Estimates, from a fitted model

Columns: ML-estimated atomic volume [Å³]; ML-estimated thermal conductivity [W/(m K)]; ML-estimated polycrystalline bulk modulus [gigapascals]; ML-estimated Debye temperature [K]; ML-estimated highest zone-center phonon frequency [cm⁻¹]
Mo4AlLi2Rb3O16 is 16.40 1.3 32 288 1001
H8CuN2F4 is 8.13 2.0 27 389 2867
P21/c NaNdS2O6 is 13.92 1.6 51 348 1085
CsTa3W2O12 is 13.51 3.1 160 375 914
ZnNiTe2 is 23.0 4.9 47 203 219
HfTaCu2O7 is 11.73 2.5 130 395 874
AlNi2.4Ti0.6C0.907 is 11.14 15 180 444 631
Tl2Ce is 28.2 6.7 54 151 118
Bi2Sr3CuTe2 (P-4m2, #115) is 32.4 1.0 37 185 160
B2Li6C3As3O9 is 12.89 3.0 31 370 1747
YbH11Br2O6 is 11.10 2.2 25 281 3256
Bi2Ga2SrO7 is 16.08 1.4 67 282 788
Cs2CdOsC6N6 is 20.0 1.5 36 212 2044
Mg5B4O10F2 (C2/c, #15) is 9.61 5.7 120 691 1464
Cu2H16C4O15Mo is 9.20 1.7 24 348 3303
K4Mn0.25Co0.75Br6 is 32.8 0.8 16 165 200